Surrogate-model predictions

formula  space group  system  functional  result
4H-carborundum  -  pair made of vanadium substituting for Si and Ga substituting for Si  ML-estimated hybrid DFT (HSE06)  binding energy (positive if they attract) (Ga_Si(-1) + vanadium_Si(0) → Ga_Si–vanadium_Si(-1)) 0.13 eV
monoclinic HfO2  -  Mn substituting for Hf adjacent to Si on the Hf sublattice  ML-predicted HSE06  association energy for Mn_Hf(+1) + Si_Hf(+1) → Mn_Hf–Si_Hf(+2) 0.49 eV
wurtzite GaN  P63mc  complex of Ta at a Ga site and a F atom at an interstitial site  ML-predicted HSE06  binding energy with the Fermi level at mid-gap 1.32 eV
silicon  -  iodine atom occupying a silicon site next to sulfur in place of one silicon atom  estimated HSE06  binding energy (positive if they attract) (I_Si(+2) + S_Si(+1) → I_Si–S_Si(+3)) 1.79 eV
rutile TiO2  -  nearest-neighbor pair of substitutional Zn on the Ti sublattice and a N_O substitution  surrogate HSE06  binding energy evaluated at the host's own trapped hole's level 0.58 eV
bixbyite In2O3  -  nearest-neighbor pair of Re at an In site and F substituting for O  ML-estimated HSE06  reaction energy gain for F_O(+1) + Re_In(+1) + e⁻ → F_O–Re_In(+1) -0.26 eV
β-Ga2O3  -  Ga vacancy beside Y in place of one Ga atom  estimated HSE06  charge-conserving binding energy for Y_Ga(0) + v_Ga(+1) → Y_Ga–v_Ga(+1) 0.08 eV
rhombohedral LaAlO3  -  nearest-neighbour configuration of Cd at a site normally held by La and one Sn atom in place of a host La atom  ML-predicted HSE06  binding energy (positive if they attract) (between neutral defects) 3.84 eV
m-ZrO2  -  Se occupying one O site as a nearest neighbour of substitutional Nb on the Zr site  ML-predicted HSE06  binding energy of the neutral pair 0.34 eV
Hf0.5Zr0.5O2 in hafnia's polar orthorhombic form, with Hf and Zr in alternate (001) planes  -  interstitial chromium beside substitutional lanthanum on the zirconium sublattice  ML-predicted HSE06  binding energy (positive if they attract) (La_Zr(-1) + Cr_i(-1) → La_Zr–Cr_i(-2)) 0.19 eV
α-Al2O3  -  As on Al's site next to Ta on Al's site  ML-predicted HSE06  binding energy (positive if they attract) (As_Al(0) + Ta_Al(+1) → As_Al–Ta_Al(+1)) 0.82 eV
wurtzite AlN  P63mc  complex of substitutional Sc on the Al sublattice and an extra, interstitial K atom  surrogate HSE06  fixed-charge binding energy (q = +1) 0.18 eV
molybdenite (MoS2)  P63/mmc  Be at a site normally held by Mo and a single Ti atom replacing Mo on neighbouring sites  ML-predicted HSE06  binding energy with the Fermi level at the valence band's top 0.63 eV
Ge-I  -  Cl_Ge-Si_Ge complex  ML-predicted HSE06  charge-conserving binding energy for Cl_Ge(-1) + Si_Ge(0) → Cl_Ge–Si_Ge(-1) 0.26 eV
CuAu-I ordered InGaAs2  P-4m2  nearest-neighbor pair of substitutional Mg on the Ga sublattice and substitutional Fe on the Ga sublattice, an ordered alloy  ML-estimated HSE06  binding energy (positive if they attract) (Fe_Ga(0) + Mg_Ga(-1) + h⁺ → Fe_Ga–Mg_Ga(0)) 0.16 eV